Ga<sub>0.46</sub>Y<sub>0.41</sub>Ti<sub>0.13</sub>O<sub>1.119</sub>N<sub>0.297</sub> glass by ML-HSE (remark: a learned potential made the glass) → estimated gap with tail states 3.71 eV
Ge<sub>29</sub>As<sub>44</sub>S<sub>27</sub> glass by ML-r²SCAN+D3 (remark: a learned potential made the glass) → estimated gap without tail states 1.42 eV
La<sub>0.53</sub>Si<sub>0.29</sub>Ta<sub>0.18</sub>O<sub>1.029</sub>N<sub>0.53</sub> glass by ML-HSE (remark: a learned potential made the glass) → estimated gap with tail states 3.88 eV
42.2SrO·20.5Al<sub>2</sub>O<sub>3</sub>·37.3SiO<sub>2</sub> glass by ML-r²SCAN (remark: a learned potential made the glass) → estimated gap with tail states 4.18 eV
Si<sub>0.76</sub>Ta<sub>0.24</sub>O<sub>1.542</sub>N<sub>0.385</sub> glass by ML-r²SCAN (remark: a learned potential made the glass) → estimated gap with tail states 2.62 eV
Mg<sub>0.49</sub>Al<sub>0.4</sub>Sr<sub>0.11</sub>O<sub>0.873</sub>N<sub>0.218</sub> glass by ML-HSE (remark: a learned potential made the glass) → estimated gap with tail states 3.52 eV
amorphous La45As32Sc14Ta9 oxide by ML-r²SCAN (remark: a learned potential made the glass) → estimated gap with tail states 3.98 eV
Si<sub>0.74</sub>Sr<sub>0.26</sub>O<sub>1.099</sub>N<sub>0.427</sub> glass by ML-HSE (remark: a learned potential made the glass) → estimated gap with tail states 4.35 eV
Al<sub>0.83</sub>Mg<sub>0.17</sub>O<sub>0.994</sub>N<sub>0.28</sub> glass by ML-r²SCAN (remark: a learned potential made the glass) → estimated gap with tail states 3.00 eV
Ge<sub>23</sub>Si<sub>22</sub>S<sub>55</sub> glass by ML-r²SCAN+D3 (remark: a learned potential made the glass) → estimated gap without tail states 2.13 eV
amorphous Sb89Y11 oxynitride with 37% N by ML-HSE (remark: a learned potential made the glass) → estimated gap with tail states 2.59 eV
amorphous Te13Ge2Se85 by ML-HSE (remark: a learned potential made the glass) → estimated gap without tail states 1.91 eV
amorphous La54Si39Ti7 oxynitride with 33% N by ML-HSE (remark: a learned potential made the glass) → estimated gap with tail states 3.79 eV
amorphous As40Ga15S45 by ML-HSE (remark: a learned potential made the glass) → estimated gap without tail states 2.12 eV
Te<sub>12</sub>Se<sub>88</sub> glass by ML-HSE (remark: a learned potential made the glass) → estimated gap without tail states 1.93 eV
amorphous Si0.83Y0.1Ta0.07O1.14N0.56 by ML-r²SCAN (remark: a learned potential made the glass) → estimated gap with tail states 2.90 eV
Ga<sub>10</sub>Ge<sub>36</sub>Te<sub>42</sub>Se<sub>12</sub> glass by ML-r²SCAN+D3 (remark: a learned potential made the glass) → estimated gap without tail states 1.10 eV
amorphous Si52La39Sc9 oxide by ML-r²SCAN (remark: a learned potential made the glass) → estimated gap with tail states 4.54 eV
Sb<sub>25</sub>Te<sub>30</sub>Se<sub>45</sub> glass by ML-HSE (remark: a learned potential made the glass) → estimated gap without tail states 1.32 eV
amorphous Si49Ti44La7 oxynitride with 6% N by ML-HSE (remark: a learned potential made the glass) → estimated gap with tail states 3.88 eV
amorphous Te oxynitride with 36% N by ML-HSE (remark: a learned potential made the glass) → estimated gap with tail states 2.50 eV
Al<sub>6</sub>As<sub>20</sub>Te<sub>60</sub>Se<sub>14</sub> glass by ML-HSE (remark: a learned potential made the glass) → estimated gap without tail states 1.39 eV
Si<sub>0.56</sub>Ta<sub>0.37</sub>Al<sub>0.07</sub>O<sub>1.728</sub>N<sub>0.281</sub> glass by ML-HSE (remark: a learned potential made the glass) → estimated gap with tail states 3.87 eV
Ga<sub>30</sub>Te<sub>41</sub>Se<sub>29</sub> glass by ML-r²SCAN+D3 (remark: a learned potential made the glass) → estimated gap without tail states 1.25 eV